A fitted model's guesses (not calculations).

H4C3N3 [P1], V on H's site; ML-HSE06 (remark: further charges may be stable); transition level above valence band (+1/0) 2.2 eV
Na2GeSe3 [P-1], Al on Ge's site; ML-r²SCAN+rVV10 with HSE06 band edges (remark: further charges may be stable); transition level above valence band (+1/0) 0.5 eV
rhombohedral Mg$_3$V$_2$O$_8$ [R$\bar{3}$m], Mo at the vanadium position; ML-HSE06 (remark: further charges may be stable); transition level above valence band (+1/0) 4.0 eV
rhombohedral Al$_3$O$_3$N [R$\bar{3}$m], O vacancy; ML-HSE06 (remark: further charges may be stable); transition level above valence band (+1/0) 2.6 eV
tetragonal HfZrSnGeO$_8$ [I4$_1$md], interstitial Hf; ML-DD-RSH-CAM (remark: further charges may be stable); transition level above valence band (+1/0) 5.0 eV
orthorhombic Na$_3$AgO$_2$ [Ibam], Be at the Na position; ML-DD-RSH-CAM (remark: further charges may be stable); transition level above valence band (+1/0) 3.1 eV
orthorhombic CaB$_4$S$_7$ [Pmn2$_1$], Cl at the S position; ML-r²SCAN with HSE06 band edges (remark: further charges may be stable); transition level above valence band (+1/0) 2.8 eV
Cu2HgSiTe3S [Cm], La on Hg's site; ML-HSE06 (remark: further charges may be stable); transition level above valence band (+1/0) 0.8 eV
hexagonal BN [P6$_3$/mmc], Mg at the B position; ML-PBE0 (remark: further charges may be stable); transition level above valence band (+1/0) 1.3 eV
orthorhombic RbSnBi [Pnma], Sn vacancy; ML-HSE06 (remark: further charges may be stable); transition level above valence band (+1/0) 0.3 eV
hexagonal AlSb [P6$_3$mc], interstitial Sb; ML-HSE06 (remark: further charges may be stable); transition level above valence band (+1/0) 0.5 eV
Be2C3O8 [Pnna], interstitial O; ML-r²SCAN with HSE06 band edges (remark: further charges may be stable); transition level above valence band (+1/0) 1.3 eV
orthorhombic Cs$_2$TeS$_2$ [Cmc2$_1$], interstitial Te; ML-r²SCAN+rVV10 with HSE06 band edges (remark: further charges may be stable); transition level above valence band (+1/0) 0.6 eV
orthorhombic CdZnO$_2$ [Pna2$_1$], F at the O position; ML-r²SCAN with HSE06 band edges (remark: further charges may be stable); transition level above valence band (+1/0) 1.6 eV
orthorhombic SrGeSe$_2$ [Pnma], As at the Se position; ML-r²SCAN+rVV10 with HSE06 band edges (remark: further charges may be stable); transition level above valence band (+1/0) 0.3 eV
SrSnAs2 [I-42d], As vacancy; ML-DD-RSH-CAM (remark: further charges may be stable); transition level above valence band (+1/0) 0.4 eV
ZnSiAsP [Cc], P on As's site; ML-DD-RSH-CAM (remark: further charges may be stable); transition level above valence band (+1/0) 0.0 eV
monoclinic Ag$_2$P$_3$ [C2/m], Se at the P position; ML-r²SCAN with HSE06 band edges (remark: further charges may be stable); transition level above valence band (+1/0) 0.9 eV
FeScO3 [P63cm], interstitial O; ML-HSE06 (remark: further charges may be stable); transition level above valence band (+1/0) 0.8 eV
orthorhombic CaGeO$_3$ [Pnma], Cl at the O position; ML-r²SCAN with HSE06 band edges (remark: further charges may be stable); transition level above valence band (+1/0) 3.9 eV
monoclinic BaSc$_4$C$_8$S$_2$N$_{14}$ [C2/c], N on the S site; ML-r²SCAN with HSE06 band edges (remark: further charges may be stable); transition level above valence band (+1/0) 0.5 eV
tetragonal Ta$_2$RuPtSn$_2$ [I$\bar{4}$2d], Mn at the Sn position; ML-r²SCAN with HSE06 band edges (remark: further charges may be stable); transition level above valence band (+1/0) 0.3 eV
Li6PS5At [Cc], interstitial S; ML-HSE06 (remark: further charges may be stable); transition level above valence band (+1/0) 0.6 eV
monoclinic Ag$_2$CdSiSe$_2$S$_2$ [C2], Sr at the Ag position; ML-HSE06 (remark: further charges may be stable); transition level above valence band (+1/0) 1.7 eV